ML estimates (not simulated directly):

ML-r2SCAN+rVV10 run on bcc K(100) grown on rhombohedral Sb(0001) (remark: this method failed a lab check) finished: work of separation = 0.65 J/m²
ML-r2SCAN+rVV10 run on PdI2O6 bilayer (remark: this method failed a lab check) finished: work of separation = 0.803 J/m²
ML-r2SCAN run on crystalline PdC/a-Al2O3 gate stack, with 7 O/nm² at the interface (remark: a learned potential made the glass) finished: unrelaxed work of separation = 1.98 J/m²
ML-HSE06 run on Sn2Mo3Se4S4 [P1, no. 1] finished: estimated band gap = 1.04 eV
ML-r2SCAN+rVV10 run on KYSeS [P-4m2, no. 115] finished: electron effective mass = 0.53 m_e
ML-r2SCAN+rVV10 with HSE06 band edges run on monoclinic BiVO4(110)/cubic BaSnO3(110) finished: valence offset (film less substrate) = 0.53 eV
ML-r2SCAN+rVV10 with HSE06 band edges run on SnO2-terminated BaSnO3(001)/Zn(0001) interface finished: electron barrier = -0.11 eV
ML-r2SCAN run on La2WO6 [P42/mnm, no. 136] finished: hole mass = 2.65 m_e
ML-r2SCAN+rVV10 run on monolayer PtSe2 on CoSi2(110) finished: unrelaxed work of separation = 1.03 J/m²
ML-r2SCAN+U and HSE06 run on Mg2HfSnO6 [R3, no. 146] finished: electronic permittivity = 3.62
ML-r2SCAN+rVV10 with HSE06 band edges run on single-layer ZrNCl supported on ZrC(100) (remark: this method failed a lab check) finished: electron barrier = 0.05 eV
ML-r2SCAN run on BaSr5Ge2O8 [P4/mmm, no. 123] finished: electron effective mass = 0.62 m_e
ML-PBEsol run on CsCuAg3 [Cmcm, no. 63], (010) face finished: surface energy = 0.22 J/m2
ML-r2SCAN run on ZrAs on ZnO(000-1) finished: interface energy = -2.64 J/m²
ML-r2SCAN on a learned potential's paths run on Ba4GeP4 [P-43n, no. 218], migration of the Ba interstitial, ion charge: 3, path: the easiest finished: migration barrier = 0.51 eV
ML-r2SCAN run on Cr in Ru at 400 K finished: free energy of segregation to grain boundaries = -0.19 eV